A fitted model's guesses for known or invented materials (not first-principles results)

ML-r2SCAN+rVV10 run on NaI (100)/WO₃ (001) stack (remark: this method failed a lab check) finished: work of separation = 0.24 J/m²